Within ML-r2SCAN with HSE06 band edges, ScB<sub>12</sub> deposited on c-BN(110) (remark: this method failed a lab check) is found to have a Φ<sub>Bn</sub> of 2.69 eV. cubic Lu<sub>2</sub>O<sub>3</sub>(110) on a tetragonal AlGaAs<sub>2</sub>(100) [zincblende (110)] substrate was studied in ML-r2SCAN+rVV10 with HSE06 band edges, where its valence band discontinuity ΔE<sub>v</sub> (positive if higher in Lu<sub>2</sub>O<sub>3</sub>) equals -2.76 eV. A (110)-oriented surface of orthorhombic TiBi<sub>2</sub>O<sub>5</sub> [Cmc2<sub>1</sub>, #36] was studied in ML-r²SCAN, where its surface energy γ equals 0.69 J m⁻². Within ML-r2SCAN with HSE06 band edges, VPd<sub>3</sub> deposited on AlGaN<sub>2</sub>(000-1) (remark: this method failed a lab check) is found to have a Φ<sub>Bn</sub> of 2.38 eV. Within ML-r²SCAN, a (01-12)-oriented surface of rhombohedral TaSr<sub>3</sub>NaO<sub>6</sub> [R-3c, #167] is found to have a VBM depth below vacuum of 3.25 eV. tetragonal Al<sub>4</sub>Au<sub>3</sub>TiY<sub>2</sub> [P-4m2, #115] was studied in ML-r²SCAN, where its plasma frequency equals 3.10 eV. Within ML-r2SCAN+rVV10 with HSE06 band edges, Cmcm BaPdS2(110) on Fm-3m HfO2(111) is found to have a valence band discontinuity ΔE<sub>v</sub> (positive if higher in BaPdS<sub>2</sub>) of 3.16 eV. monoclinic Sn<sub>9</sub>ScNpSr<sub>2</sub>S<sub>18</sub> [P2<sub>1</sub>/c, #14] was studied in ML-r2SCAN+rVV10, where its electron effective mass equals 0.93 m₀. Within an ML model of the study of a defect (r2SCAN, against HSE06's band edges), H at an interstitial site in cubic indium(III) antimonide [F-43m, #216] (remark: further charges may be stable) is found to have a formation energy of the defect with the Fermi level at mid-gap, under growth conditions that favour it of 1.61 eV. Within ML-r²SCAN, one chromium and one niobium atom with their lattice sites swapped in tetragonal Nb<sub>2</sub>Cr [I4/mcm, #140] (charge: 0) is found to have a formation energy of a close antisite pair of 0.70 eV. Within ML-r2SCAN+rVV10, tetragonal MgPr<sub>2</sub>Sb<sub>4</sub> [P-4m2, #115] is found to have a formation energy per atom of -0.94 eV per atom. Within ML-r²SCAN, La3Rh2Sb7 [Cmmm] is found to have a formation energy per atom of -0.91 eV per atom. Within ML-r2SCAN+rVV10, monolayer PdS2 on Co(0001) is found to have a work per unit area to rigidly separate the interface of 2.22 J m⁻². Within ML-r2SCAN+rVV10 with HSE06 band edges, TiN(001) on GaPO4(01−12) (berlinite structure) is found to have a Φ<sub>Bn</sub> of 1.82 eV. Within ML-PBEsol+U, Rh2Au4S9 [R-3] (remark: without LO-TO splitting) is found to have a highest optical phonon frequency at Γ of 398 cm⁻¹. tetragonal Cr<sub>2</sub>MoV<sub>6</sub> [I4mm, #107] was studied in ML-r²SCAN, where its plasma frequency equals 5.13 eV.